Surrogate-model predictions for possibly hypothetical materials (not first-principles results)

According to ML-HSE06 + SOC, the In0.25Al0.25Ga0.5As–In0.6875Ga0.3125As0.375P0.625 heterointerface (substrate: InAs0.375P0.625(001)) (remark: this method failed a lab check) has a valence band discontinuity ΔEv (positive if higher in the first layer) of 0.16 eV.
According to ML-HSE06 + SOC, the GaAs1−xSbx (x = 0.9375)–In0.3125Ga0.6875As0.3125P0.6875 heterointerface (substrate: GaSb(001)) (remark: this method failed a lab check) has a valence band discontinuity ΔEv (positive if higher in the first layer) of 0.41 eV.
According to ML-HSE06 + SOC, the ZnSe1−xTex (x = 0.25)–Zn0.125Cd0.25Mg0.625S heterointerface (substrate: Ge(110)) (remark: this method failed a lab check) has a valence band discontinuity ΔEv (positive if higher in the first layer) of 1.65 eV.
According to ML-HSE06 + SOC, the InAs1−xPx (x = 0.6875)–AlxGa1−xSb (x = 0.9375) heterointerface (substrate: GaAs0.3125Sb0.6875(001)) (remark: this method failed a lab check) has a valence band discontinuity ΔEv (positive if higher in the first layer) of -0.66 eV.
According to ML-HSE06 + SOC, the GaAs1−xSbx (x = 0.875)–InAs1−xPx (x = 0.625) heterointerface (substrate: InAs(001)) (remark: this method failed a lab check) has a valence band discontinuity ΔEv (positive if higher in the first layer) of 0.69 eV.
According to ML-HSE06 + SOC, the Al0.375Ga0.625As0.75P0.25–InxGa1−xSb (x = 0.1875) heterointerface (substrate: GaSb(001)) (remark: this method failed a lab check) has a valence band discontinuity ΔEv (positive if higher in the first layer) of -0.55 eV.
At the ML-HSE06 + SOC level, the InxGa1−xAs (x = 0.625)–InxGa1−xP (x = 0.6875) heterointerface (substrate: InP(110)) (remark: this method failed a lab check) shows a valence band discontinuity ΔEv (positive if higher in the first layer) of 0.39 eV.
According to ML-HSE06 + SOC, In0.4375Al0.5625As/In0.1875Ga0.8125As0.6875Sb0.3125 on InAs0.3125P0.6875(110) (remark: this method failed a lab check) has a valence band discontinuity ΔEv (positive if higher in the first layer) of -0.58 eV.
According to ML-HSE06 + SOC, the Si1−xGex (x = 0.625)–Si1−xGex (x = 0.9375) heterointerface (substrate: Si0.875Ge0.125(001)) (remark: this method failed a lab check) has a valence band discontinuity ΔEv (positive if higher in the first layer) of -0.33 eV.
At the ML-HSE06 + SOC level, Ge/GaAs0.5Sb0.5 on Ge(110) (remark: this method failed a lab check) shows a valence band discontinuity ΔEv (positive if higher in the first layer) of -0.05 eV.
According to ML-HSE06 + SOC, In0.1875Ga0.8125As0.6875Sb0.3125/In0.25Al0.75As0.5625Sb0.4375 on GaAs(001) (remark: this method failed a lab check) has a valence band discontinuity ΔEv (positive if higher in the first layer) of 0.19 eV.
According to ML-HSE06 + SOC, the In0.5Ga0.5As0.9375Sb0.0625–InAs1−xSbx (x = 0.0625) heterointerface (substrate: InP(001)) (remark: this method failed a lab check) has a valence band discontinuity ΔEv (positive if higher in the first layer) of -0.16 eV.
At the ML-HSE06 + SOC level, GaAs0.9375P0.0625/In0.0625Al0.9375P0.6875Sb0.3125 on ZnS0.25Te0.75(001) (remark: this method failed a lab check) shows a valence band discontinuity ΔEv (positive if higher in the first layer) of 0.29 eV.
At the ML-HSE06 + SOC level, the Al0.6875Ga0.3125As0.5625P0.4375–GaP heterointerface (substrate: Al0.1875Ga0.8125P(001)) (remark: this method failed a lab check) shows a valence band discontinuity ΔEv (positive if higher in the first layer) of 0.03 eV.
According to ML-HSE06 + SOC, the AlP1−xSbx (x = 0.625)–InxGa1−xAs (x = 0.1875) heterointerface (substrate: In0.25Ga0.75As(001)) (remark: this method failed a lab check) has a valence band discontinuity ΔEv (positive if higher in the first layer) of 0.15 eV.
At the ML-HSE06 + SOC level, the Zn0.75Cd0.1875Mg0.0625S0.125Se0.875–HgxZn1−xS (x = 0.375) heterointerface (substrate: Si0.75Ge0.25(110)) (remark: this method failed a lab check) shows a valence band discontinuity ΔEv (positive if higher in the first layer) of 0.33 eV.
According to ML-HSE06 + SOC, the CdS–InxAl1−xP (x = 0.875) heterointerface (substrate: InP(001)) (remark: this method failed a lab check) has a valence band discontinuity ΔEv (positive if higher in the first layer) of -0.87 eV.
According to ML-HSE06 + SOC, the Si0.90625Ge0.0625Sn0.03125–Si1−xGex (x = 0.21875) heterointerface (substrate: Si0.71875Ge0.28125(110)) (remark: this method failed a lab check) has a valence band discontinuity ΔEv (positive if higher in the first layer) of -0.03 eV.
According to ML-HSE06 + SOC, the InxGa1−xAs (x = 0.25)–In0.8125Ga0.1875As0.0625P0.9375 heterointerface (substrate: In0.25Ga0.75As(110)) (remark: this method failed a lab check) has a valence band discontinuity ΔEv (positive if higher in the first layer) of 0.38 eV.
According to ML-HSE06 + SOC, the In0.25Ga0.75As0.5625Sb0.4375–Hg0.3125Cd0.0625Mg0.625S0.3125Se0.6875 heterointerface (substrate: InP(001)) (remark: this method failed a lab check) has a valence band discontinuity ΔEv (positive if higher in the first layer) of 1.57 eV.
According to ML-HSE06 + SOC, GaAs/Cd0.25Mg0.75S on Si(001) (remark: this method failed a lab check) has a valence band discontinuity ΔEv (positive if higher in the first layer) of 2.23 eV.
At the ML-HSE06 + SOC level, Zn0.375Cd0.625S0.0625Se0.9375/Al0.75Ga0.25As0.625P0.375 on InAs0.5P0.5(001) (remark: this method failed a lab check) shows a valence band discontinuity ΔEv (positive if higher in the first layer) of -0.63 eV.
According to ML-HSE06 + SOC, In0.3125Al0.4375Ga0.25As0.8125Sb0.1875/In0.6875Al0.3125P on In0.3Ga0.7As(001) (remark: this method failed a lab check) has a valence band discontinuity ΔEv (positive if higher in the first layer) of 0.69 eV.
At the ML-HSE06 + SOC level, the Al0.4375Ga0.5625As0.9375Sb0.0625–AlAs1−xSbx (x = 0.3125) heterointerface (substrate: In0.25Ga0.75As(110)) (remark: this method failed a lab check) shows a valence band discontinuity ΔEv (positive if higher in the first layer) of -0.04 eV.